Estimated by a model fitted to DFT

Q: What does estimated r2SCAN+rVV10 give for Ta$_2$B(001) grown on Os(0001)?
A: The work of separation is 5.9 J/m^2.

Task: estimate the estimated r2SCAN+rVV10 result for Zr$_2$InN(10$\bar{1}$0) grown on Ag$_2$F(01$\bar{1}$1).
Answer: work of separation 2.1 J/m^2

Task: estimate the estimated r2SCAN+rVV10 result for tetragonal MoO$_2$(101) grown on LaBO$_3$(100) (remark: this method failed a lab check: work of separation).
Answer: work of separation 1.7 J/m^2

Q: What does estimated r2SCAN+rVV10 give for YGe$_3$(010) grown on Sr$_2$Sn(001) (remark: this method failed a lab check: work of separation)?
A: The work of separation is 1.5 J/m^2.

Q: What does estimated r2SCAN+rVV10 give for MgPd(110) grown on Ta$_2$C(01$\bar{1}$1)?
A: The work of separation is 2.6 J/m^2.

Task: estimate the estimated r2SCAN+rVV10 result for PtGe$_2$(110) grown on Cu$_2$ZnSiTe$_4$(001) (remark: this method failed a lab check: work of separation).
Answer: work of separation 0.8 J/m^2

Q: What does estimated r2SCAN+rVV10 give for LiZn(111) grown on PbSe(100) (remark: this method failed a lab check: work of separation)?
A: The work of separation is 1 J/m^2.

Q: What does estimated r2SCAN+rVV10 give for P63/mmc Co(10-10) on P-3m1 Ta2C(01-11)?
A: The work of separation is 4 J/m^2.

Q: What does estimated r2SCAN+rVV10 give for Cr(110) on RhSi(001) (FeSi structure) (remark: this method has passed no lab check, and failed one on pairs that react)?
A: The work of separation is 3.8 J/m^2.